ML estimates for real and hypothetical materials (not first-principles results):

Q: What does ML-r²SCAN give for the point defect V_Cr⁰ in CrSb (chromium antimonide) (space group P-6m2) (Cr-rich conditions)?
A: The E_f is 0.51 eV.

Q: What does ML-r²SCAN give for the (110) facet of PaRu3B (space group Pm-3m)?
A: The WF is 4.00 eV.

Task: estimate the ML-r²SCAN+rVV10 with HSE06 band edges result for a rhombohedral RbDyS2(11-20)/orthorhombic Na3AgO2(001) junction (remark: 4f levels left out).
Answer: VBO (RbDyS2 relative to Na3AgO2) -0.44 eV

Task: estimate the ML-r²SCAN+rVV10 result for Ba2Sc2SnSb2Te3 (space group C2/m).
Answer: plasma energy ħω_p 1.64 eV

Task: estimate the ML-r²SCAN result for KPt2In5 (space group Immm).
Answer: bulk modulus B 53 GPa

Q: What does ML-r²SCAN+rVV10 give for cubic ScNiSb(110) with a cubic ZnS(110) overlayer, lattice match 2 (remark: this method failed a lab check)?
A: The ideal work of separation is 1.06 J m⁻².

Q: What does ML-r²SCAN+rVV10 give for P-421m AgYTe2(001) on Pca21 ZrO2(100) (remark: this method failed a lab check)?
A: The ideal work of separation is 0.79 J m⁻².

Q: What does ML-r²SCAN give for amorphous Ni0.52La0.3Ta0.18 (remark: a learned potential made the glass)?
A: The formation energy is -0.15 eV atom⁻¹.

Q: What does ML-r²SCAN give for the (Rh_Th + Th_Rh) defect complex in ThRh2 (space group P6_3/mmc) (charge: 0)?
A: The formation energy of a pair of neighbouring anti-site defects is 3.77 eV.

Q: What does ML-HSE give for the (10-10) facet of GaHfSbO6 (space group P-31c) (from the bulk band edges)?
A: The valence band maximum below the vacuum level is 8.19 eV.

Q: What does ML-r²SCAN+rVV10 give for amorphous Ta0.51Nb0.28Al0.21O2.29 (remark: a learned potential made the glass)?
A: The formation energy is -3.00 eV atom⁻¹.

Q: What does ML-GGA-PBEsol give for Mn4Ga2O3Fe3 (space group P-3m1)?
A: The bulk modulus B is 180 GPa.

Task: estimate the ML-r²SCAN+rVV10 result for amorphous silicon boron aluminum oxynitride (Si0.62B0.22Al0.16O1.362N0.299) (remark: a learned potential made the glass).
Answer: density 2.34 g/cm^3

Task: estimate the ML-r²SCAN result for the (010) surface of SrNb2O3(PO4)2 (space group C2/c) (from the bulk band edges).
Answer: valence band maximum below the vacuum level 7.97 eV

Task: estimate the ML-r²SCAN+rVV10 with HSE06 band edges result for the point defect Ga_i in Ba3Si2As4 (space group C2/c) (optimal growth conditions for forming the defect) (remark: further charges may be stable).
Answer: defect formation energy at mid-gap 1.53 eV

Task: estimate the ML-r²SCAN result for La14Sc14Al2Sn (space group P4/mmm).
Answer: plasma energy ħω_p 2.21 eV

Task: estimate the ML-r²SCAN result for the (310) surface of Li5LaHfAs4 (space group Pbcn).
Answer: valence band maximum below the vacuum level 3.97 eV

Task: estimate the ML-r²SCAN result for B7AsP6 (space group P3m1).
Answer: electronic contribution to the dielectric constant 8.8

Task: estimate the ML-r²SCAN result for Sr6Al5Cu2Si3Sn12 (space group P1).
Answer: plasma energy ħω_p 3.40 eV

Task: estimate the ML-r²SCAN+rVV10 result for ZnGaNOF6 (space group Pnma).
Answer: hole effective mass 11.1 m_e

Q: What does ML-r²SCAN+U give for the (10-2) surface of CaFeF5 (space group P21/c)?
A: The surface energy is 0.47 J m⁻².

Q: What does ML-r²SCAN give for amorphous Si95B5 oxynitride with 47% N (remark: a learned potential made the glass)?
A: The static dielectric constant is 5.84.

Task: estimate the ML-r²SCAN+rVV10 result for AgMg2AlS4 (space group Pmn2_1).
Answer: bulk modulus B 65 GPa

Task: estimate the ML-r²SCAN result for the (10-14) facet of Hf4NbGe5 (space group R-3m).
Answer: surface energy 1.28 J m⁻²